Q: What does ML-r2SCAN meta-GGA give for CaPdPtGa₅ (R3̄m)?
A: The formation energy is -0.61 eV per atom.

Q: What does an ML model of a dielectric-dependent hybrid+SOC give for Na0.5Ag0.5TaO3/KNbO3 on PbSnO3(001) (remark: this method failed a lab check)?
A: The hole barrier from Na₀.₅Ag₀.₅TaO₃ into KNbO₃ is 0.13 eV.

Q: What does ML-GW (G₀W₀@HSE06) give for Cs₄Pb₅F₁₄ (I4/mmm)?
A: The predicted band gap is 5.85 eV.

Q: What does ML-HSE06 hybrid DFT give for the Ca(PF₆)F(110) surface (P1̄) (from the bulk band edges)?
A: The ionization potential (IP) is 10.69 eV.

Q: What does ML-HSE06+SOC give for the CdSe₀.₃₇₅S₀.₆₂₅/CdTe₀.₃₇₅Se₀.₆₂₅ interface grown on InP(001) (remark: this method failed a lab check)?
A: The hole barrier from CdS₀.₆₂₅Se₀.₃₇₅ into CdSe₀.₆₂₅Te₀.₃₇₅ is -0.93 eV.

Task: estimate the ML-r2SCAN meta-GGA result for the Mn₃CrC₄(201) surface (Cmmm).
Answer: CO adsorption energy (r2SCAN) -1.07 eV

Task: estimate the ML-r2SCAN meta-GGA result for a neutral Ir-site vacancy in Ca₂NbIr₃Ge₄ (P4̄m2) (Ir-rich).
Answer: E_form 1.27 eV

Task: estimate the ML-DFT (PBEsol) result for the (010) surface of LaAl3Hf2Ta2N10 (Pm).
Answer: ionization potential (IP) 4.25 eV

Task: estimate the ML-r2SCAN+rVV10 result for Na₄Si₃B₃O₁₂I (P4̄3n).
Answer: formation energy -2.67 eV per atom

Task: estimate the ML-r2SCAN meta-GGA result for Cd₂SnP₄ (I4̄2d).
Answer: bulk modulus 61 GPa

Task: estimate the ML-HSE06 hybrid DFT result for TlGaBr4 (Pnma).
Answer: high-frequency dielectric constant 3.52

Q: What does ML-RPBE give for the (105) surface of AgZnBSe3 (I-42d)?
A: The adsorption energy of atomic hydrogen at the GGA-RPBE level is 0.83 eV.